Surrogate-model predictions

At the surrogate HSE06 level, a complex of an aluminum atom occupying a molybdenum site and fluorine replacing a sulfur atom in bulk 2H-MoS2 shows a pair binding energy at total charge -1 of 1.83 eV.